| Compound | Space group | System | Method | Result |
|---|---|---|---|---|
| Na<sub>2</sub>LaAlS<sub>4</sub> | R-3m | - | ML-r2SCAN meta-GGA | bulk modulus B<sub>0</sub> 43.1 GPa |
| Bi<sub>2</sub>Ge<sub>3</sub>O<sub>9</sub> | P6<sub>3</sub>/m | at T = 300 K | ML-r2SCAN meta-GGA | monoisotopic lattice thermal conductivity 1.33 W m⁻¹ K⁻¹ |